Estimated by a model fitted to DFT

HfO2 (Pca21), single Li atom replacing Hf immediately neighbouring a single O interstitial | estimated HSE06 | binding energy (attraction positive) for Li_Hf(-1) + O_i(0) → Li_Hf–O_i(-1): 1.6 eV